Estimated by a model fitted to DFT

Crystal	Theory	Remark	Ideal work of separation [J/m²]
P42/mnm IrO2(100) on P63/mmc SrAgP(0001)	estimated r2SCAN+rVV10	this method failed a lab check: work of separation	1.91
MoO2(100) (P21/c) covered by La(111) (Fm-3m)	estimated r2SCAN+rVV10	-	2.78
CoGe(100) (C2/m) covered by RhSi(100) (P213)	estimated r2SCAN+rVV10	-	2.84
CoO(100) (Fm-3m) covered by Cu2ZnSiTe4(001) (I-42m)	estimated r2SCAN+rVV10	-	0.91